Rough figures, taken from calculations and perturbed at random

Crystal, Case, Theory, Binding energy of the neutral pair [eV]
hexagonal GaN, Ca_Ga-H_i complex, approximate HSE06, 3.82